# ML estimates for possibly hypothetical materials (not calculations)

ML-r2SCAN+rVV10 run on melt-quenched amorphous ZnO-Ta2O5 (molar ratio 76.5:23.5) (remark: a learned potential made the glass) finished: mass density (ρ) = 6.91 g/cm³
ML-r²SCAN run on NiPdLaGa (Pmmm) finished: modulus of rigidity = 28.7 GPa
ML-r2SCAN+rVV10 run on W(110) on top of Pb-terminated tetragonal perovskite-type PbTiO3(100) (remark: this method failed a lab check) finished: ideal work of separation = 1.28 J m⁻²
ML-r²SCAN run on stack with a mixed oxide of cerium (75%) and thallium (25%) between amorphous SiO2 and amorphous HfO2 (remark: a learned potential made the glass; this method failed a lab check; the HfO2 is largely crystalline) finished: shift in threshold voltage = -0.573 V
ML-r2SCAN, without spin-orbit coupling, over all directions run on Pd3SnNb2TiO15 (No. 8) finished: electron band mass = 1.10 m_e
ML-r²SCAN run on Fe3Ta on amorphous Al2O3 (remark: a learned potential made the glass) finished: rigid work of separation = 2.49 J m⁻²
ML-r²SCAN run on In3LaO6 (No. 26) finished: εs = 19.6
ML-r2SCAN+rVV10 run on SnO (No. 1), at T = 300 K finished: isotopically pure lattice thermal conductivity = 4.3 W/(m·K)